# Output of a DFT surrogate for real and hypothetical materials

* Zn₄MnSe₅ (P3m1), Ga substitutional on Zn: ML-DD-RSH-CAM (remark: further charges may be stable) transition level above valence band (+1/0) 2.91 eV
* Rb3Sb (P63/mmc), Sr on Rb's site: ML-r2SCAN+rVV10 with HSE06 band edges (remark: further charges may be stable) transition level above valence band (+1/0) 0.58 eV
* LiYZr₁₁O₂₃ (P1), N substitutional on O: ML-r2SCAN with HSE06 band edges (remark: further charges may be stable) transition level above valence band (+1/0) 0.21 eV
* As₂S₃ (arsenious sulfide) (P2₁/c), O substitutional on As: ML-hybrid DFT (HSE06) (remark: further charges may be stable) transition level above valence band (+1/0) 1.01 eV
* Pd₆Ga₂O₉ (F222), La substitutional on Ga: ML-DD-RSH-CAM (remark: further charges may be stable) transition level above valence band (+1/0) 0.61 eV
* PbPd₂TiO₅ (P2₁/c), interstitial O: ML-DD-RSH-CAM (remark: further charges may be stable) transition level above valence band (+1/0) 0.62 eV
* Ga₈SbAs₇ (F4̄3m), antisite Sb on the Ga sublattice: ML-r2SCAN with HSE06 band edges (remark: further charges may be stable) transition level above valence band (+1/0) 0.75 eV
* Ga₂SiTe (I4̄2d), antisite Si on the Ga sublattice: ML-DD-RSH-CAM (remark: further charges may be stable) transition level above valence band (+1/0) 1.33 eV